Values estimated by a neural network (not calculations).

Formula; Space group; System; Theory; Remark; Result
lithium aluminum silver sulfide (Li₃Al₄AgS₈); I4̄2d; -; ML-r²SCANh; without LO-TO splitting; highest phonon wavenumber at q = 0 (without LO–TO splitting) 488 1/cm
Re2P on Si(001), with segregated Te; -; -; ML-r²SCAN; -; γ_int 1.36 J/m²
Ba₄TePH₁₀Rh₃; P2₁/c; -; ML-r²SCAN; -; high-frequency dielectric constant ε∞ (r2SCAN) 7.86
Ag₃P₂Ir₃PtPb₄O₂₂; C2/m; (021)-oriented surface; ML-r²SCAN; -; electron work function 5.89 eV